Output of a DFT surrogate for possibly hypothetical materials (not first-principles results)

Calculations on Rh_i migration in orthorhombic Sr2Rh2Al (space group Fdd2, No. 43) (path: the easiest) with ML-r²SCAN on a learned potential's paths yield a migration energy barrier of 0.73 eV.
With ML-r²SCAN and r²SCAN+rVV10, we obtain for monoclinic Sc3AsSe6 (space group C2/m, No. 12) a total (electronic + ionic) dielectric constant of 33.9.
With ML-DFT (r2SCAN), we obtain for orthorhombic Ni4RuZn5 (space group Pmmm, No. 47) a bulk modulus K of 174 GPa.
Calculations on one niobium and one zirconium atom with their lattice sites swapped in monoclinic Zr3Nb4N8 (space group Cm, No. 8) (charge: 0) with ML-DFT (r2SCAN) yield an energy required to interchange two atoms on nearby lattice sites of -0.21 eV.
Calculations on tetragonal Ta3Ge2 (space group P4/mbm, No. 127) with ML-DFT (r2SCAN) yield an electron-phonon resistivity at 300 K of 67 μΩ·cm.
Calculations on tetragonal Pd4CuGaY (space group P4/mmm, No. 123) with ML-DFT (r2SCAN) yield a ħω_p of 4.85 eV.
Calculations on tetragonal K2OsO2Cl4 (space group I4/mmm, No. 139) with ML-hybrid DFT (HSE06) yield a predicted bandgap energy of 3.21 eV.
With ML-DFT (r2SCAN), we obtain for an amorphous SiO2/HfO2 stack with an oxide layer whose cations are 50% lanthanum and 50% vanadium (remark: a learned potential made the glass; this method failed a lab check; the HfO2 is largely crystalline) a threshold voltage shift ΔV_th of -0.386 V.